Estimates, from a fitted model

Columns: ML-estimated electron affinity [eV]; ML-estimated highest phonon frequency [THz]
CsCu: 1.72 5.1
Zn1.75Sn0.25N2 (P63mc, No. 186): 3.90 22
K2Ge2O5: 2.22 27
FBr: 4.58 15
Cs2PtC4Cl2N4: 2.49 63
Mg2HgCl5: 3.64 11
Zn0.2Sn1.8N2: 4.29 21
CsAgC2S2N2: 2.25 60
Ag6Mo2Mn0.02Cl0.98O7F3: 4.33 25
Tl2Sn(AsO3)2 (P-3, No. 147): 2.89 22
OH6NPbBr3 (Pm-3m): 2.81 79
Pb0.95Bi0.05Se: 4.24 1.4
Zn1.36Sn0.64N2: 4.33 21
GdMg2InO5: 2.70 20
AgH8C3Se3N5 (C2/c, No. 15): 2.97 100
Sm2Ga3Br15: 3.71 8.2
KW2Cl13: 4.90 13